A fitted model's guesses for possibly hypothetical materials.

We ran ML-r2SCAN+rVV10 on Hf₀.₃₉Zr₀.₂₄Si₀.₂₃Y₀.₁₄O₁.₉₃ glass (remark: a learned potential made the glass) and found that its density is 6.30 g/cm^3.
When amorphous 73.4TiO$_{2}$-26.6Ga$_{2}$O$_{3}$ (mol%) is calculated with ML-r2SCAN+rVV10 (remark: a learned potential made the glass), the density is 4.38 g/cm^3.
We ran ML-r2SCAN+rVV10 on Se₀.₈Ge₀.₁₇Sn₀.₀₃ glass (remark: a learned potential made the glass) and found that its density is 4.25 g/cm^3.
We ran ML-r2SCAN+rVV10 on As₀.₇₂Se₀.₂₈ glass (remark: a learned potential made the glass) and found that its density is 4.61 g/cm^3.
When Zr₀.₆₅Hf₀.₁₈Sr₀.₁₇O₁.₈₃ glass is calculated with ML-r2SCAN+rVV10 (remark: a learned potential made the glass), the density is 5.95 g/cm^3.
We ran ML-r2SCAN+rVV10 on amorphous As31In6Te34Sb29 (remark: a learned potential made the glass) and found that its density is 5.72 g/cm^3.
We ran ML-r²SCAN on N₀.₆₇Fe₀.₂₄P₀.₀₉ glass (remark: a learned potential made the glass) and found that its density is 4.41 g/cm^3.
We ran ML-r2SCAN+rVV10 on Al₀.₄₆Ge₀.₂₇In₀.₂Zn₀.₀₇O₁.₆ glass (remark: a learned potential made the glass) and found that its density is 4.52 g/cm^3.
When silicon lanthanum oxynitride glass (Si₀.₅₈La₀.₄₂O₀.₅₀₄N₀.₈₅₈) is calculated with ML-r2SCAN+rVV10 (remark: a learned potential made the glass), the density is 4.74 g/cm^3.
We ran ML-r2SCAN+rVV10 on silicon barium hafnium oxynitride glass (Si₀.₇₇Ba₀.₁₅Hf₀.₀₈O₀.₅₃₇N₀.₈₇₆) (remark: a learned potential made the glass) and found that its density is 3.93 g/cm^3.
We ran ML-r2SCAN+rVV10 on S₀.₄₈Te₀.₂₉Si₀.₁₆Al₀.₀₇ glass (remark: a learned potential made the glass) and found that its density is 3.33 g/cm^3.
We ran ML-r2SCAN+rVV10 on As₀.₃₄Bi₀.₃₃S₀.₂₂Se₀.₁₁ glass (remark: a learned potential made the glass) and found that its density is 5.74 g/cm^3.
We ran ML-r2SCAN+rVV10 on amorphous Si42Sn36In22 oxide (remark: a learned potential made the glass) and found that its density is 4.77 g/cm^3.
When Si₀.₇₈Y₀.₂₂Ox glass is calculated with ML-r2SCAN+rVV10 (remark: a learned potential made the glass), the density is 2.93 g/cm^3.
We ran ML-r2SCAN+rVV10 on amorphous Zr45Al34Co21 oxide (remark: a learned potential made the glass) and found that its density is 4.80 g/cm^3.
We ran ML-r2SCAN+rVV10 on Hf₀.₅₃Ge₀.₃₆B₀.₁₁O₁.₉₄ glass (remark: a learned potential made the glass) and found that its density is 6.76 g/cm^3.